Surrogate-model predictions

Crystal & Theory & Remark & Work of separation [J/m²] \\
\hline
Ibam Ti6Ge5(010) on Fd-3m ZrMo2(110) & ML-predicted r2SCAN+rVV10 & - & 4.7 \\
I41/amd MoB(001) on P63/mmc PtSn(10-10) & ML-predicted r2SCAN+rVV10 & - & 2 \\
cubic MgS (100)/cubic SrZrO$_3$ (100) interface & ML-predicted r2SCAN+rVV10 & - & 0.9 \\
orthorhombic CoB (001)/cubic LaZn (110) interface & ML-predicted r2SCAN+rVV10 & - & 3.6 \\
cubic YPd$_3$ (110)/marcasite-type OsSb$_2$ (010) interface & ML-predicted r2SCAN+rVV10 & this method failed a lab check: work of separation & 2.5 \\
rhombohedral Ni$_3$Se$_2$ (10$\bar{1}$1)/cubic BaSnO$_3$ (100) interface & ML-predicted r2SCAN+rVV10 & this method failed a lab check: work of separation & 1.1 \\
hexagonal LaCu$_2$ (0001)/trigonal CaMg$_2$As$_2$ (0001) interface & ML-predicted r2SCAN+rVV10 & this method failed a lab check: work of separation & 1.7 \\
cubic CaS (100)/orthorhombic Sc$_2$Te$_3$ (001) interface & ML-predicted r2SCAN+rVV10 & - & 0.5 \\
P42/mnm IrO2(100) on F-43m ScNiBi(110) & ML-predicted r2SCAN+rVV10 & this method failed a lab check: work of separation & 3.6 \\
Cmcm TaB(001) on P63/mmc YCuO2(11-22) & ML-predicted r2SCAN+rVV10 & this method failed a lab check: work of separation & 2.6 \\
orthorhombic Ni$_3$B (001)/tetragonal MgF$_2$ (110) interface & ML-predicted r2SCAN+rVV10 & this method failed a lab check: work of separation & 0.8 \\
fcc Au (111)/SiO$_2$ (001) [I$\bar{4}$2d] interface & ML-predicted r2SCAN+rVV10 & this method failed a lab check: work of separation & 1 \\